Approximate values: calculated results with some random noise added.

Method: approximate r²SCAN+rVV10; property: separation work; structure: the ScRh3 (111) (Pm-3m)/Ru (0001) (P63/mmc) interface; value: 5.3 J/m2.
The short answer is that the approximate r²SCAN+rVV10 ideal work of separation (W_sep) for the Nb (110)–BeAl2O4 (100) interface (remark: this method failed a lab check: a work of adhesion's change between two substrates) is about 1.77 J/m2.
Entry for Cmcm YGe3(001) on P63/mmc CrSb(0001): approximate r²SCAN+rVV10 separation work = about 2.01 J/m2.
Entry for the GeSe (100) (Pnma)/GeO2 (10-11) (P3121) interface: approximate r²SCAN+rVV10 separation work = about 0.69 J/m2.
According to approximate r²SCAN+rVV10, the separation work for the BaTiO3 (11-20) (R3m)/ThS2 (011) (Pnma) interface equals about 1.55 J/m2.
Applied to the ZnS (110) (F-43m)/AlInN2 (100) (Pmc21) [wurtzite (11-20)] interface, approximate r²SCAN+rVV10 gives the separation work as 0.70 J/m2.
The approximate r²SCAN+rVV10 functional places the separation work for the Ni (111) (Fm-3m)/MoTe2 (001) (P21/m) interface at about 1.6 J/m2.
In the case of the ZrSi (001) (Cmcm)/TiSi (110) (Pnma) interface, the separation work from approximate r²SCAN+rVV10 is about 2.61 J/m2.
As for the NdZn (111) (Pm-3m)/Ta2C (0001) (P-3m1) interface, the separation work with approximate r²SCAN+rVV10 comes out at 3.78 J/m2.
With the approximate r²SCAN+rVV10 functional, the separation work for the CuAl (10-1) (C2/m)/TcP3 (100) (Pnma) interface (remark: this method failed a lab check: work of separation) works out to about 1.69 J/m2.
When I4/mcm TiSb2(110) on Im-3m Fe(100) is treated with approximate r²SCAN+rVV10, the separation work is 2.3 J/m2.
The approximate r²SCAN+rVV10 separation work for the ZrO2 (111) (Fm-3m)/KLaO2 (0001) (R-3m) interface is 0.1 J/m2.
Modelling the NdS (100) (Fm-3m)/BP (100) (F-43m) interface (remark: this method failed a lab check: work of separation) with approximate r²SCAN+rVV10, one finds that the separation work is about 1.9 J/m2.
For Pm-3m CoGa(110) on R-3m BaSiF6(11-20) (remark: this method failed a lab check: work of separation), the separation work at the approximate r²SCAN+rVV10 level of theory is 0.43 J/m2.
In the case of the Tm (0001) (P63/mmc)/Bi (0001) (R-3m) interface, the separation work from approximate r²SCAN+rVV10 is 1.4 J/m2.
The approximate r²SCAN+rVV10 number for the separation work of the Ca2Ta2O7 (110) (Fd-3m)/LiTa3O8 (110) (C2/c) interface is about 0.94 J/m2.
For the Ir2Si (001) (Pnma)/ScSb (100) (Fm-3m) interface, the separation work at the approximate r²SCAN+rVV10 level of theory is about 1.92 J/m2.
